Values estimated by a neural network for known or invented materials (not calculations).

Q: What does ML-HSE06 hybrid DFT give for Mg4Ta6V3Cd2O24 (space group P2_1/m, no. 11)?
A: The estimated bandgap is 1.75 eV.

Q: What does ML-HSE06 hybrid DFT give for ZnNiSi2O6 (space group P21/c)?
A: The estimated bandgap is 5.39 eV.

Task: estimate the ML-HSE06 hybrid DFT result for La3Ni8Cu (space group Cmm2, no. 35).
Answer: estimated bandgap 0.00 eV

Task: estimate the ML-HSE06 hybrid DFT result for Li3Mn4CuP4 (space group Pccm, no. 49).
Answer: estimated bandgap 1.07 eV

Q: What does ML-GW (G₀W₀@r2SCAN) give for SnSi4S9 (space group C2, no. 5)?
A: The estimated bandgap is 3.59 eV.

Task: estimate the ML-G0W0 with spin-orbit coupling result for Nowotny–Juza LiZnP.
Answer: estimated bandgap 2.09 eV

Q: What does ML-HSE06 hybrid DFT give for Au6Sn2Ge (space group C2/m)?
A: The estimated bandgap is 0.00 eV.

Q: What does ML-HSE06 hybrid DFT give for PdTi15O32 (space group C2, no. 5)?
A: The estimated bandgap is 3.03 eV.

Q: What does ML-HSE06 hybrid DFT give for SrMnBi2 (space group I4/mmm)?
A: The estimated bandgap is 0.00 eV.

Q: What does ML-HSE06 hybrid DFT give for LiY8Cu3P4O8 (space group C2/c, no. 15)?
A: The estimated bandgap is 1.27 eV.

Q: What does ML-HSE06 hybrid DFT give for C13H13FN2OS (space group P-1)?
A: The estimated bandgap is 3.86 eV.

Q: What does ML-HSE06 hybrid DFT give for Ba35As9P6N10 (space group Imm2)?
A: The estimated bandgap is 0.14 eV.

Q: What does ML-DD-RSH-CAM with spin-orbit coupling give for ZnIn4P4Te (space group C2, no. 5)?
A: The estimated bandgap is 1.31 eV.

Q: What does ML-DD-RSH-CAM with spin-orbit coupling give for Rb2Ag2USe4 (space group C2/m, no. 12)?
A: The estimated bandgap is 2.33 eV.

Q: What does ML-HSE06 hybrid DFT give for Rb2TmO3 (space group Cmce, no. 64) (remark: 4f levels left out)?
A: The estimated bandgap is 2.54 eV.

Task: estimate the ML-HSE06 hybrid DFT result for Zr8P2Pt3N3 (space group Imm2, no. 44).
Answer: estimated bandgap 0.00 eV

Task: estimate the ML-HSE06 hybrid DFT result for RbGe3As3 (space group Pnma, no. 62).
Answer: estimated bandgap 1.30 eV

Q: What does ML-HSE06 hybrid DFT give for In3As5F12 (space group Cc, no. 9)?
A: The estimated bandgap is 2.43 eV.

Task: estimate the ML-HSE06 hybrid DFT result for BaAl2Te3Se (space group Im-3m).
Answer: estimated bandgap 2.33 eV

Task: estimate the ML-HSE06 hybrid DFT result for TiVO2 (space group P-6, no. 174).
Answer: estimated bandgap 0.04 eV

Q: What does ML-HSE06 hybrid DFT give for Cu3NbTe2Se2 (space group Cmm2)?
A: The estimated bandgap is 1.65 eV.

Task: estimate the ML-HSE06 hybrid DFT result for Ag2NiF6 (space group P2_1/c, no. 14).
Answer: estimated bandgap 1.92 eV

Task: estimate the ML-HSE06 hybrid DFT result for LiNi5CoO8 (space group Immm).
Answer: estimated bandgap 0.64 eV

Q: What does ML-HSE06+D3 give for Hg4OSe2S (space group I-42m, no. 121)?
A: The estimated bandgap is 0.00 eV.